# Neural-network predictions for possibly hypothetical materials (not simulated directly)

ML-r2SCAN+rVV10 with HSE06 band edges gives V(110)/rutile-structured MgF₂(100) an electron barrier height of 2.62 eV.
ML-r2SCAN+rVV10 with HSE06 band edges predicts that Be(0001)/B-type pentoxide-structured Ta₂O₅(110) has an electron barrier height of 1.60 eV.
ML-r2SCAN+rVV10 with HSE06 band edges predicts that Sc(0001)/monoclinic tungsten trioxide-structured WO₃(010) has an electron barrier height of 0.03 eV.
ML-r2SCAN+rVV10 with HSE06 band edges gives Fe(110)/HfO₂(110) (polar orthorhombic hafnia type) an electron barrier height of 2.41 eV.